The following values are all machine-learning estimates of the named functional's results, rather than calculations or measurements. Some random noise has been added.

The ML-predicted HSE06 number for the neutral-state binding energy of the nearest-neighbour configuration of a single Hf interstitial and a single Zn interstitial in HfSiO4 is -0.1 eV.
With ML-predicted HSE06, the defect-pair binding energy for GeO2 (P3121) with substitutional Cr on the Ge site sitting right next to one H atom in place of a host O atom (remark: all defects neutral) is about 0.4 eV.
As for N substituting for Se next to the Zr adatom in monolayer WSe2, the pair binding energy (neutral charge states, negative if unbound) with ML-predicted HSE06 comes out at 2.52 eV.
The ML-predicted HSE06 prediction for the pair binding energy (energy of the isolated neutral defects minus that of the neutral pair) of the nearest-neighbour pair of P on the W sublattice and the Mg-on-W substitution in bulk 2H-WSe2 is 1.1 eV.
Here the pair binding energy for WS2 (P63/mmc) with an extra Pd atom between lattice sites sitting right next to one Sc atom in an interstitial position (remark: all defects neutral) is given by ML-predicted HSE06 as 0.79 eV.
Turning to a single Ce vacancy and the Sc_i defect side by side in fluorite CeO2, the ML-predicted HSE06 complex binding energy (sum of the two neutral formation energies minus that of the neutral pair) amounts to 7.8 eV.
Next is fluorite CeO2 with interstitial Fe sitting right next to the Se-on-O substitution, where ML-predicted HSE06 puts the defect-pair binding energy (all species neutral, positive for attraction) at about 0.7 eV.
Property: binding energy (cost of moving the two defects far apart, all species neutral); system: Fe at an interstitial site and one Sb atom in place of a host Al atom side by side in α-Al2O3; ML-predicted HSE06 value: about 1.17 eV.
For the neutral binding energy (referenced to the two isolated neutral defects, positive if pairing is favoured) of Ti substituting for Y next to the P_Y substitutional defect in Y2O3 (Ia-3), ML-predicted HSE06 yields 1.2 eV.
